formula	space group	method	estimated energy band gap [eV]
trigonal InMn2O6Sb	P3m1, #156	ML-r2SCAN+U	0.8
La4V2TeSe	P2/m	ML-r2SCAN+rVV10	0.0
trigonal Hf2N3Ta	P-3m1, #164	ML-r2SCAN meta-GGA	0.0
trigonal Mg7Ni14Pt3Sb2Zr14	P3m1, #156	ML-r2SCAN meta-GGA	0.0